Task: estimate the ML-r2SCAN result for amorphous Al₂O₃ with a largely disordered MoTl overlayer (remark: a learned potential made the glass; this method failed a lab check).
Answer: effective workfunction Φ_eff 3.96 eV

Q: What does ML-r2SCAN give for amorphous ZrO₂ with a crystalline Ir₃Cr overlayer (remark: a learned potential made the glass; this method failed a lab check)?
A: The effective workfunction Φ_eff is 4.73 eV.

Task: estimate the ML-r2SCAN result for amorphous HfSiO₄ with a BaCr overlayer (remark: a learned potential made the glass; this method failed a lab check).
Answer: effective workfunction Φ_eff 3.64 eV

Task: estimate the ML-r2SCAN result for amorphous HfSiO₄ with a Hf₃Ba overlayer (remark: a learned potential made the glass; this method failed a lab check).
Answer: effective workfunction Φ_eff 3.60 eV

Task: estimate the ML-r2SCAN result for amorphous ZrO₂ with an IrSn overlayer (remark: a learned potential made the glass; this method failed a lab check).
Answer: effective workfunction Φ_eff 4.32 eV

Task: estimate the ML-r2SCAN result for amorphous HfO₂ with a HfGa overlayer (remark: a learned potential made the glass; this method failed a lab check).
Answer: effective workfunction Φ_eff 3.65 eV

Task: estimate the ML-r2SCAN result for amorphous ZrO₂ with a HfIn overlayer (remark: a learned potential made the glass; this method failed a lab check).
Answer: effective workfunction Φ_eff 3.78 eV

Q: What does ML-r2SCAN give for Ti3Cd on amorphous Al2O3 with 4.5 O/nm² between them (remark: a learned potential made the glass; this method failed a lab check)?
A: The effective workfunction Φ_eff is 3.77 eV.

Task: estimate the ML-r2SCAN result for amorphous ZrO₂ with a crystalline W₃PtC₄ overlayer (remark: a learned potential made the glass; this method failed a lab check).
Answer: effective workfunction Φ_eff 4.29 eV

Q: What does ML-r2SCAN give for amorphous ZrO₂ with a crystalline Re₃Mg overlayer (remark: a learned potential made the glass; this method failed a lab check)?
A: The effective workfunction Φ_eff is 3.84 eV.

Q: What does ML-r2SCAN give for IrBe on amorphous ZrO2 (remark: a learned potential made the glass; this method failed a lab check)?
A: The effective workfunction Φ_eff is 4.25 eV.

Task: estimate the ML-r2SCAN result for amorphous SiO₂ with a Ga₃Fe overlayer (remark: a learned potential made the glass; this method failed a lab check).
Answer: effective workfunction Φ_eff 4.18 eV

Task: estimate the ML-r2SCAN result for amorphous Al₂O₃ with a Ta₃Hf overlayer, with 4.5 interfacial O atoms per nm² (remark: a learned potential made the glass; this method failed a lab check).
Answer: effective workfunction Φ_eff 3.88 eV

Task: estimate the ML-r2SCAN result for amorphous SiO₂ with an Ir₃Nb overlayer (remark: a learned potential made the glass; this method failed a lab check).
Answer: effective workfunction Φ_eff 4.53 eV

Task: estimate the ML-r2SCAN result for Ti3Sc on amorphous Al2O3 (remark: a learned potential made the glass; this method failed a lab check).
Answer: effective workfunction Φ_eff 3.55 eV

Task: estimate the ML-r2SCAN result for Hf3Re on amorphous SiO2 (remark: a learned potential made the glass; this method failed a lab check).
Answer: effective workfunction Φ_eff 3.61 eV

Task: estimate the ML-r2SCAN result for amorphous Al₂O₃ with a Mo₃Re overlayer (remark: a learned potential made the glass; this method failed a lab check).
Answer: effective workfunction Φ_eff 3.98 eV

Q: What does ML-r2SCAN give for amorphous SiO₂ with an Ir₃Sc overlayer (remark: a learned potential made the glass; this method failed a lab check)?
A: The effective workfunction Φ_eff is 4.05 eV.

Task: estimate the ML-r2SCAN result for amorphous HfO₂ with a crystalline MoZr overlayer, with 4.5 interfacial O atoms per nm² (remark: a learned potential made the glass; this method failed a lab check).
Answer: effective workfunction Φ_eff 3.70 eV

Task: estimate the ML-r2SCAN result for amorphous HfO₂ with a crystalline TaZrN₂ overlayer, with 4.5 interfacial O atoms per nm² (remark: a learned potential made the glass; this method failed a lab check).
Answer: effective workfunction Φ_eff 4.29 eV

Task: estimate the ML-r2SCAN result for amorphous SiO₂ with a Ti₃V overlayer (remark: a learned potential made the glass; this method failed a lab check).
Answer: effective workfunction Φ_eff 3.75 eV

Q: What does ML-r2SCAN give for amorphous ZrO₂ with a Ga₃Ca overlayer (remark: a learned potential made the glass; this method failed a lab check)?
A: The effective workfunction Φ_eff is 3.57 eV.

Q: What does ML-r2SCAN give for amorphous Al₂O₃ with a Ta₃Rh overlayer (remark: a learned potential made the glass; this method failed a lab check)?
A: The effective workfunction Φ_eff is 3.95 eV.

Q: What does ML-r2SCAN give for amorphous ZrO₂ with a crystalline MoTaN₂ overlayer, with 7 interfacial O atoms per nm² (remark: a learned potential made the glass; this method failed a lab check)?
A: The effective workfunction Φ_eff is 4.99 eV.